* AsO₄Sb(001) surface (P2₁/m), from the bulk band edges: ML-r2SCAN+rVV10 valence band maximum below the vacuum level 6.47 eV
* interface between CuPd(110) and MgF₂(110): ML-r2SCAN+rVV10 with HSE06 band edges Φ_Bn 3.24 eV